Surrogate-model predictions

{"formula": "Pm-3m NdCd(110) on Pm-3m Ca3SnO(110)", "xc": "surrogate r2SCAN+rVV10", "remark": "this method failed a lab check: work of separation", "work of separation [J/m²]": 1.13}
{"formula": "P63/mmc Be(0001) on Fm-3m PbS(110)", "xc": "surrogate r2SCAN+rVV10", "remark": "this method failed a lab check: work of separation", "work of separation [J/m²]": 0.83}